# Predictions of a model fitted to DFT for possibly hypothetical materials

In(101)–1L MoSSe (Se side down) interface by ML-r²SCAN+rVV10 with HSE06 band edges (remark: this method failed a lab check) => n-type Schottky barrier 0.55 eV
1T-TaS₂–1L GeS interface by ML-r²SCAN+rVV10 with HSE06 band edges (remark: this method failed a lab check) => n-type Schottky barrier 1.94 eV
Hf(0001)–1L ZrSe₂ interface by ML-r²SCAN+rVV10 with HSE06 band edges (remark: this method failed a lab check) => n-type Schottky barrier 0.36 eV
Bi(0001)–1L TiS₃ interface by ML-r²SCAN+rVV10 with HSE06 band edges (remark: this method failed a lab check) => n-type Schottky barrier 0.24 eV
VS₂–1L Bi₂Se₃ interface by ML-r²SCAN+rVV10 with HSE06 band edges (remark: this method failed a lab check) => n-type Schottky barrier 0.09 eV
Mo(111)–1L MoSSe (S side down) interface by ML-r²SCAN+rVV10 with HSE06 band edges (remark: this method failed a lab check) => n-type Schottky barrier 0.70 eV
Ni(100)–1L HfS₂ interface by ML-r²SCAN+rVV10 with HSE06 band edges (remark: this method failed a lab check) => n-type Schottky barrier 0.43 eV
Pb(111)–1L MoTe₂ interface by ML-r²SCAN+rVV10 with HSE06 band edges (remark: this method failed a lab check) => n-type Schottky barrier 0.44 eV